Rough figures, taken from calculations and perturbed at random

compound  space group  system  theory  remark  result
zircon-type ZrSiO4  I4_1/amd  migration of the Cl_O–V_O pair, +1 charge state  approximate DFT-r2SCAN  At the highest saddle the closed shell isn't the lowest electronic state  three-dimensional migration energy 3.99 eV
bixbyite In2O3  Ia-3  migration of the manganese interstitial, +2 charge state, unpaired electrons: 5  approximate DFT-r2SCAN  -  three-dimensional migration energy 1.42 eV
zinc blende BAs  F-43m  migration of the nitrogen interstitial, +1 charge state  approximate DFT-r2SCAN  -  three-dimensional migration energy 1.68 eV
α-quartz SiO2  P3_221  migration of the platinum interstitial, neutral  approximate DFT-HSE06  -  migration barrier along [0 0 1] 0.2 eV